Estimates for ideal, clean interfaces

1. α-Ti3AlC2(0001) on top of body-centered cubic radium(110): ML-predicted r2SCAN+rVV10 interfacial work of separation 1.39 J/m^2
2. P63/mmc Cd(0001) on Pbca ZnSb(001): ML-predicted r2SCAN+rVV10 (remark: this method failed a lab check: work of separation) interfacial work of separation 0.64 J/m^2
3. hexagonal molybdenum mononitride (10-10) on top of cubic Ni3Ge(100): ML-predicted r2SCAN+rVV10 interfacial work of separation 4.36 J/m^2
4. Pm-3m RuAl(110) on P63/mmc Zr3Al3C5(0001): ML-predicted r2SCAN+rVV10 interfacial work of separation 3.48 J/m^2
5. cubic nickel monoaluminide (110) on top of hexagonal rhenium(10-10): ML-predicted r2SCAN+rVV10 interfacial work of separation 4.15 J/m^2
6. hexagonal manganese antimonide (10-10) on top of D03-ordered triiron aluminide (110): ML-predicted r2SCAN+rVV10 interfacial work of separation 2.84 J/m^2
7. orthorhombic calcium stannate (010) on top of tetragonal copper aluminum disulfide (101): ML-predicted r2SCAN+rVV10 interfacial work of separation 0.96 J/m^2
8. cubic rubidium bromide (100) on top of cubic barium sulfide (100): ML-predicted r2SCAN+rVV10 interfacial work of separation 0.26 J/m^2
9. indium(101) deposited on B-terminated aluminum diboride (0001) (aluminium diboride type): ML-predicted r2SCAN+rVV10 (remark: this method has passed no lab check, and failed one on pairs that react) interfacial work of separation 1.38 J/m^2
10. tetragonal tungsten disilicide (110) on top of face-centered cubic aluminum(110): ML-predicted r2SCAN+rVV10 interfacial work of separation 2.64 J/m^2
11. anti-ThCr2Si2-type La2BiO2(103) on top of body-centered cubic tantalum(110): ML-predicted r2SCAN+rVV10 interfacial work of separation 2.22 J/m^2
12. cubic TiIr3(100) on top of tetragonal tetrapalladium sulfide (110): ML-predicted r2SCAN+rVV10 interfacial work of separation 5.03 J/m^2
13. orthorhombic Nb5B6(010) on top of B1 magnesium oxide (100): ML-predicted r2SCAN+rVV10 (remark: this method failed a lab check: work of separation) interfacial work of separation 0.95 J/m^2
14. hexagonal AuSn(0001) on top of cubic ZrRh3(110): ML-predicted r2SCAN+rVV10 interfacial work of separation 3.14 J/m^2
15. Pb(111) on MgF2(100) (rutile structure): ML-predicted r2SCAN+rVV10 (remark: this method failed a lab check: a work of adhesion's change between two substrates) interfacial work of separation 0.29 J/m^2
16. cubic ZrRh3(110) on top of orthorhombic lanthanum scandate (001): ML-predicted r2SCAN+rVV10 (remark: this method failed a lab check: work of separation) interfacial work of separation 2.23 J/m^2